Rough figures, taken from calculations and perturbed at random.

This section concerns C on O's site next to Ta on Hf's site in HfO2 (Pca21) (remark: the host may rearrange around C_O–Ta_Hf(+5)), whose transition level (5+/3+) above Ev in approximate HSE06 hybrid DFT is about 2.48 eV.
[approximate PBE0] The transition level (3-/4-) above Ev for the Li_Ga-Li_Ga associate in beta-gallium(III) oxide (remark: Li_Ga–Li_Ga(-4) may not be converged) is about 3.84 eV.
Here the double donor level (2+/+) above Ev for interstitial N in wurtzite AlN (P63mc) is given by approximate HSE06 hybrid DFT as about 0.64 eV.
Method: approximate r2SCAN meta-GGA; property: acceptor level (0/-) above Ev; structure: W on Hf's site next to Zr on Hf's site in monoclinic HfO2 (P21/c); value: 4.75 eV.
In this work, the acceptor level (0/-) above Ev for the V_N-Mg_B associate in boron nitride (F-43m) at the approximate HSE06 hybrid DFT level is about 4.6 eV.
[approximate HSE06 hybrid DFT] The acceptor level (0/-) above Ev for the C_i-Ga_Si associate in 4H-silicon carbide is about 2.63 eV.
With exchange and correlation described by approximate r2SCAN meta-GGA, the transition level (-/3-) above Ev for the Li_i-V_Hf associate in m-hafnia (remark: the atom fills the vacancy) is 1.47 eV.
Note on Mg on Hf's site next to Sc on Hf's site in HfO2 (Pca21): acceptor level (0/-) above Ev with approximate PBE0 is 1.48 eV.
In the case of the H_i-Ti_Hf associate in monoclinic hafnia, the triple acceptor level (2-/3-) above Ev from approximate PBE0 is about 5.8 eV.
When Al on Hf's site next to interstitial H in HfZrO4 (Pc, an ordered alloy) is treated with approximate PBE0, the donor level (+/0) above Ev is about 0.81 eV.
Our approximate r2SCAN meta-GGA estimate of the transition level (2+/0) above Ev for Sc on Mg's site next to interstitial H in MgO (Fm-3m) is 3.2 eV.
Turning to the N_O-Hf_La associate in hexagonal lanthana (remark: a level of Hf_La–N_O(-1) may be missing), the approximate HSE06 hybrid DFT acceptor level (0/-) above Ev amounts to about 4.7 eV.
